Calculated results with some random noise added

monoclinic hafnium dioxide (P2_1/c, #14), O_{i}-Ti_{Hf} pair / approximate HSE06 / binding energy of the complex for Ti_{Hf}⁰ + O_{i}⁺ ⇌ (Ti_{Hf}–O_{i})⁺ (isolated defects minus complex) 0.21 eV